Approximate values from a learned model for real and hypothetical materials (not calculations)

formula & symmetry & system & functional & remark & result \\
\hline
LiMg$_4$GaF$_{12}$ & P6$_3$mc & - & ML-r2SCAN & - & high-frequency relative permittivity 2.01 \\
Ti$_7$N$_{13}$ & P$\bar{1}$ & - & ML-HSE06 & - & high-frequency relative permittivity 10.7 \\
K$_2$Sn$_2$Ti$_2$O$_7$ & C2/c & - & ML-HSE06 & - & predicted bandgap 3.36 eV \\
ordered Sc$_{0.75}$Ga$_{0.25}$N & Cmc2$_1$ & - & ML-r2SCAN & - & enthalpy of formation -1.68 eV atom⁻¹ \\
ZnAs2 & P43212 & Te on As's site & ML-HSE06 & further charges may be stable & charge-state transition level (0/-) referenced to the VBM 1.53 eV \\
CH3ClN4O4 & P21/c & at 300 K & ML-r2SCAN & - & lattice thermal conductivity κ$_{pure}$ of isotopically pure material 1.49 W/mK \\
CrPaO$_5$ & C2 & Si interstitial & an ML model of the study of a defect (r²SCAN, against HSE06's band edges) & further charges may be stable & energy of formation of the defect with the Fermi energy at the gap centre, in the growth limit that favours it 1.30 eV \\
film of Hf$_5$Si$_3$ on Si(001), with segregated Sb & - & - & ML-r2SCAN & - & interfacial energy per unit area (γ$_{int}$) 1.08 J/m² \\
1L InSe in contact with Ti(0001) & - & - & ML-r²SCAN+rVV10 & - & unrelaxed W$_{sep}$ 5.13 J/m² \\
Al$_2$MoO$_6$ & P321 & - & ML-r²SCAN+U+rVV10 & - & bulk modulus 217 GPa \\
Ba$_2$IrS$_5$ & Pnma & (100) slab, from the bulk band edges & ML-HSE06 & - & VBM depth below vacuum 4.90 eV \\
melt-quenched amorphous gallium-tellurium-selenium (17 at.% Ga, 8 at.% Te and 75 at.% Se) & - & - & ML-r²SCAN+rVV10 & a learned potential made the glass & formation energy per atom (E$_{form}$) -0.18 eV atom⁻¹ \\